Rough figures, taken from calculations and perturbed at random.

The approximate PBE0 transition level above valence band (+2/+1) for F at the O position paired with Nb at the Zr position in monoclinic O2Zr is 3.7 eV.
The transition level below conduction band (+2/0) obtained with approximate HSE06 hybrid DFT for F at the N position in wurtzite GaN (P6_3mc, #186) is 0.4 eV.
The hole barrier from the first layer into the second for the CdMgS (6.25% Cd)/MgSSe (18.75% Se) interface on a (001) GaAs substrate, according to approximate HSE06 + spin-orbit coupling, is -0.21 eV.
For the activation energy of diffusion of the Ru–vacancy pair moving on the Ag sublattice in fcc Ag (Fm-3m, #225), approximate r2SCAN meta-GGA yields 1.93 eV.
The top of the highest hop in which the guest moves obtained with approximate r2SCAN meta-GGA for the Ta–vacancy pair moving on the Ti sublattice in C54 Si2Ti (Fddd, #70) is about 4.50 eV.
Turning to a CoGa3(001) [P4_2/mnm]/Ti3InN(100) [Pm-3m] stack, the approximate r2SCAN+rVV10 work of separation amounts to about 3.19 J/m².
The segregation energy per defect obtained with approximate r2SCAN (Ansatz, mesh ang: 32) for a Σ27(115) cobalt grain boundary with silicon replacing the host atom at the crowded site is about -0.10 eV.
Evaluating the valence offset (film less substrate) for ZnAl2Se4(100) [I-4] covered by InI(010) [Cmcm] with approximate r2SCAN+rVV10 with HSE06 band edges gives about 2.21 eV.
Question: For CH on MoTeS (remark: unreliable, as it has next to no gap), what is the electron barrier from the lower sheet into the upper in approximate r2SCAN+rVV10 with HSE06 band edges? Answer: about 3.5 eV.
At the approximate HSE06 hybrid DFT level, the migration barrier (within the (1 0 0) plane) for interstitial Mn (Mn_i) diffusion in monoclinic HfO2 (P2_1/c, #14, +3 charge state, unpaired electrons: 4) is about 2.93 eV.
The approximate r2SCAN+rVV10 functional places the work of separation for a Ta3B2(111) [P4/mbm]/CsCl(110) [Pm-3m] stack (remark: this method failed a lab check: work of separation) at about 1.45 J/m².
Modelling Bi on Ge's site next to C on Ge's site in diamond-cubic Ge (Fd-3m) with approximate r2SCAN meta-GGA, one finds that the lowest energy found relative to the nearest pair (charge +1, 4.01 Å apart) is about -0.2 eV.
